These calculated values have been blurred a little, so none is exact

compound, space group, system, method, remark, result
o-HfO2, Pca21, F_O substitution, approximate HSE06, -, ε(+1/-1) − E_V 5.6 eV
4H-SiC, P63mc, complex of P in place of one C atom and a N atom at an interstitial site, approximate HSE06, N_i can rearrange into a lower defect, Fermi-level-dependent binding energy at mid-gap 0.1 eV
"Hf0.5Zr0.5O2 in hafnia's polar orthorhombic form, with Hf and Zr in alternate (001) planes", -, nearest-neighbor pair of yttrium at a hafnium site and yttrium at a hafnium site, approximate HSE06, the host may rearrange around Y_Hf–Y_Hf(+1); the host may rearrange around Y_Hf(+1), charge-conserving binding energy for Y_Hf(0) + Y_Hf(+1) → Y_Hf–Y_Hf(+1) 0.87 eV
monoclinic ZrO2, -, nitrogen on the oxygen site beside a F_O substitution, approximate HSE06, F_O–N_O(+5) may not be converged, location of ε(+5/+3) above the valence band edge 1.66 eV
wurtzite GaN, -, nearest-neighbour configuration of one F atom in an interstitial position and the Cd_Ga substitutional defect, approximate HSE06, Cd_Ga–F_i(+1) can rearrange into a lower defect; Cd_Ga–F_i can rearrange into a lower defect; F_i can rearrange into a lower defect, binding energy with the Fermi level at the valence band's top 0.37 eV
diamond cubic Si, Fd-3m, "nitrogen in place of one silicon atom next to an extra, interstitial hydrogen atom", approximate HSE06, -, binding energy associated with N_Si(-1) + H_i(+1) → N_Si–H_i(0) 2.29 eV
zinc-blende BN, -, Mg in place of one B atom next to a vacant N site, approximate HSE06, v_N can rearrange into a lower defect, binding energy (positive if they attract) (between neutral defects) 7.24 eV
alpha-quartz SiO2, P3221, H_i defect directly beside H at an interstitial site, approximate HSE06, H_i–H_i(+2) is lower with its parts further apart, binding energy at E_F = the valence band's top -1.34 eV